According to ML-r2SCAN, Ni2FeTe3 [P21/m] has a resistivity ρ at 300 K of 75 uOhm cm. According to ML-r2SCAN, La5CoGe2 [Pbam] has a resistivity ρ at 300 K of 237 uOhm cm. According to ML-r2SCAN, HfCo10PdPt12 [Cmmm] has a resistivity ρ at 300 K of 10.7 uOhm cm. According to ML-r2SCAN, La2Sr3Pt4 [P21/c] has a resistivity ρ at 300 K of 90 uOhm cm.